ML estimates for possibly hypothetical materials (not simulated directly).

CaCuYTe2Se (space group Cmcm); ML-DFT-r2SCAN; ΔE_f: -1.47 eV atom⁻¹
SrPdHf (space group P42/mmc, no. 131); ML-DFT-r2SCAN; ΔE_f: -0.37 eV atom⁻¹
SrCaY2S4 (space group P2/m); ML-DFT-r2SCAN; ΔE_f: -2.34 eV atom⁻¹
YNiZn11 (space group C2/m); ML-DFT-r2SCAN; ΔE_f: -0.23 eV atom⁻¹
aluminum tantalate (AlTaO4) (space group P21212, no. 18); ML-r2SCAN+rVV10; ΔE_f: -3.25 eV atom⁻¹
Ba6Pd2Ga (space group Fmmm, no. 69); ML-r2SCAN+rVV10; ΔE_f: -0.36 eV atom⁻¹
BaSr2TiO5 (space group Immm); ML-r2SCAN+rVV10; ΔE_f: -3.30 eV atom⁻¹
Cs3RbAu4 (space group Pmmm, no. 47); ML-DFT-r2SCAN; ΔE_f: -0.33 eV atom⁻¹
Tl3OBr (space group P63/mmc, no. 194); ML-r2SCAN+rVV10; ΔE_f: -0.80 eV atom⁻¹
WO2(NO3)2 (space group P21/c, no. 14); ML-r2SCAN+rVV10; ΔE_f: -0.93 eV atom⁻¹
Ti5Al11 (space group C2/m, no. 12); ML-DFT-r2SCAN; ΔE_f: -0.41 eV atom⁻¹
C11H9BrN4S4 (space group P-1, no. 2); ML-r2SCAN+rVV10; ΔE_f: 0.10 eV atom⁻¹